These calculated values have been blurred a little, so none is exact

With approximate hybrid DFT (HSE06), we obtain for a S–vacancy defect pair (S_N–V_N) in zincblende BN (remark: S_N–v_N(-2) can rearrange into a lower defect; S_N–v_N(-2) has rearranged away from the named sites; S_N–v_N can rearrange into a lower defect; v_N can rearrange into a lower defect) a binding energy (positive if they attract) (S_N(+1) + v_N(-1) + 2 e⁻ → S_N–v_N(-2)) of 4.01 eV.